## CuAl/a-HfO$_{2}$
ML-DFT-r2SCAN results
remark: a learned potential made the glass
work of separation W$_{sep}$ without relaxation: 1.98 J/m^2